# Properties predicted by machine learning (not simulated directly)

According to ML-r2SCAN, Na2K4SeO6 (P21/c, No. 14) has an electron effective mass of 0.53 electron masses. At the ML-r2SCAN+rVV10 level, Se14H16N4S2Si (P-1, No. 2) shows an electron effective mass of 1.24 electron masses. According to ML-r2SCAN, Al2Be2GeTe9As6 (P-3m1, No. 164) has an electron effective mass of 0.29 electron masses. At the ML-r2SCAN level, LaF3 (Pnma, No. 62) shows an electron effective mass of 36 electron masses. According to ML-HSE06 with spin-orbit coupling where it matters, over all directions, CaMgO2 (P2/m) has an electron effective mass of 0.46 electron masses. At the ML-r2SCAN level, HfAgNaO3 (Cmcm, No. 63) shows an electron effective mass of 0.60 electron masses. At the ML-r2SCAN level, NbGaMg2P4 (Pmn21, No. 31) shows an electron effective mass of 0.91 electron masses. At the ML-r2SCAN+rVV10 level, CoSe6H2 (P-1, No. 2) shows an electron effective mass of 1.31 electron masses. At the ML-r2SCAN level, ZrCuAgS3 (Pnma, No. 62) shows an electron effective mass of 1.11 electron masses. According to ML-r2SCAN, KYMg2H8 (R-3m, No. 166) has an electron effective mass of 0.65 electron masses. At the ML-r2SCAN+rVV10 level, BiYOSe2 (C2, No. 5) shows an electron effective mass of 0.35 electron masses. At the ML-r2SCAN+rVV10 level, K2Li2NpSe4 (C2/m) shows an electron effective mass of 7.6 electron masses. According to ML-r2SCAN, Pd4V2HfSb4 (I-42m, No. 121) has an electron effective mass of 1.44 electron masses. At the ML-r2SCAN level, V2Sc2Gd6GeO17 (P21/m, No. 11) shows an electron effective mass of 11.1 electron masses. At the ML-r2SCAN+U level, Ta3Ni8P3N4O30 (P21) shows an electron effective mass of 21.4 electron masses. According to ML-r2SCAN, K2Dy4UPSe10 (P-1) has an electron effective mass of 6.6 electron masses.